ML estimates (not simulated directly).

With ML-r²SCAN shifted to the HSE06 gap with spin–orbit coupling, we obtain for defect stannite In₂HgTe₄ a direct absorption at 589 nm of 13.3 per μm.